Estimates, from a fitted model

Columns: ML-estimated E_g [eV]; ML-estimated compression modulus [GPa]; ML-estimated point of fusion [K]; ML-estimated atomic volume [Å³/atom]
SrEr2Te4: 1.54 42.7 1700 33.4
Cs2LiEuBr6: 2.58 16.5 870 34.8
CuInSe1.8S0.2: 0.98 58 1200 23.9
Li2CdSi0.3Ge0.7S4: 3.28 47.0 1200 20.9
TlBi0.9Fe0.1Te2: 0.21 33.0 890 33.0
Sr3Ge(BiSe4)2: 0.93 39.3 1200 28.0
BiS0.3Se0.7I: 1.31 23.3 800 31.4
RbCd0.9Ba0.1F3: 6.64 55 1200 17.32